Estimated by a model fitted to DFT

{"compound": "CaWO4(112)/Ag2BaSnS4(001)", "method": "ML-predicted r2SCAN+rVV10", "work per unit area to separate the interface into two free surfaces [J m⁻²]": 0.8}
{"compound": "Cu3Al(100)/Co2AlSi2(11-20)", "method": "ML-predicted r2SCAN+rVV10", "work per unit area to separate the interface into two free surfaces [J m⁻²]": 3}
{"compound": "Zr2Ni(101)/MgCN2(01-12)", "method": "ML-predicted r2SCAN+rVV10", "remark": "this method failed a lab check: work of separation", "work per unit area to separate the interface into two free surfaces [J m⁻²]": 1.1}
{"compound": "Sc2C(01-11)/FeSn(0001)", "method": "ML-predicted r2SCAN+rVV10", "work per unit area to separate the interface into two free surfaces [J m⁻²]": 2.7}
{"compound": "LaB6(111)/Hf3AlN(001)", "method": "ML-predicted r2SCAN+rVV10", "work per unit area to separate the interface into two free surfaces [J m⁻²]": 2.3}
{"compound": "Y4C5(110)/AgScSe2(10-10)", "method": "ML-predicted r2SCAN+rVV10", "remark": "this method failed a lab check: work of separation", "work per unit area to separate the interface into two free surfaces [J m⁻²]": 1.4}
{"compound": "Pm-3m HoRh(111) on Cmcm Gd3NbO7(111)", "method": "ML-predicted r2SCAN+rVV10", "remark": "this method failed a lab check: work of separation", "work per unit area to separate the interface into two free surfaces [J m⁻²]": 2.1}
{"compound": "Cmcm TaB(111) on F-43m NbFeSb(110)", "method": "ML-predicted r2SCAN+rVV10", "remark": "this method failed a lab check: work of separation", "work per unit area to separate the interface into two free surfaces [J m⁻²]": 3.5}
{"compound": "tetragonal BaTiO3(100)/KMgH3(110)", "method": "ML-predicted r2SCAN+rVV10", "work per unit area to separate the interface into two free surfaces [J m⁻²]": 1.3}
{"compound": "Pm-3m ScAl3(110) on Pnnm OsSb2(010)", "method": "ML-predicted r2SCAN+rVV10", "remark": "this method failed a lab check: work of separation", "work per unit area to separate the interface into two free surfaces [J m⁻²]": 1.9}
{"compound": "SbI3(0001)/tetragonal ZrO2(101)", "method": "ML-predicted r2SCAN+rVV10", "work per unit area to separate the interface into two free surfaces [J m⁻²]": 0.3}
{"compound": "ScGe(111)/Nb(100)", "method": "ML-predicted r2SCAN+rVV10", "work per unit area to separate the interface into two free surfaces [J m⁻²]": 2.9}
{"compound": "hexagonal C(0001)/TiW(110) [bcc (110)]", "method": "ML-predicted r2SCAN+rVV10", "work per unit area to separate the interface into two free surfaces [J m⁻²]": 1.4}
{"compound": "Al(100)/TaSi2(10-10)", "method": "ML-predicted r2SCAN+rVV10", "work per unit area to separate the interface into two free surfaces [J m⁻²]": 2.7}
{"compound": "Au(110)/AlWO4(20-1)", "method": "ML-predicted r2SCAN+rVV10", "remark": "this method failed a lab check: work of separation", "work per unit area to separate the interface into two free surfaces [J m⁻²]": 0.8}
{"compound": "LaCu2(0001)/NbGe2(0001)", "method": "ML-predicted r2SCAN+rVV10", "work per unit area to separate the interface into two free surfaces [J m⁻²]": 3}
{"compound": "NbAs2(10-1)/K(110)", "method": "ML-predicted r2SCAN+rVV10", "work per unit area to separate the interface into two free surfaces [J m⁻²]": 1.3}
{"compound": "AuSn4(010)/TiAl(001)", "method": "ML-predicted r2SCAN+rVV10", "work per unit area to separate the interface into two free surfaces [J m⁻²]": 3.6}
{"compound": "TaAs(101)/Ti6Ge5(011)", "method": "ML-predicted r2SCAN+rVV10", "work per unit area to separate the interface into two free surfaces [J m⁻²]": 3}
{"compound": "MnIr(110)/MgGeO3(110)", "method": "ML-predicted r2SCAN+rVV10", "remark": "this method failed a lab check: work of separation", "work per unit area to separate the interface into two free surfaces [J m⁻²]": 1.3}
{"compound": "V3Sn(100)/Na(111)", "method": "ML-predicted r2SCAN+rVV10", "work per unit area to separate the interface into two free surfaces [J m⁻²]": 1.2}
{"compound": "Ta2C(10-10)/Gd2BiO2(103)", "method": "ML-predicted r2SCAN+rVV10", "work per unit area to separate the interface into two free surfaces [J m⁻²]": 2.9}
{"compound": "Pm-3m CsBr(110) on P63mc CdS(11-20)", "method": "ML-predicted r2SCAN+rVV10", "work per unit area to separate the interface into two free surfaces [J m⁻²]": 0.3}
{"compound": "Ni3N(0001)/ScAs(100)", "method": "ML-predicted r2SCAN+rVV10", "work per unit area to separate the interface into two free surfaces [J m⁻²]": 2.8}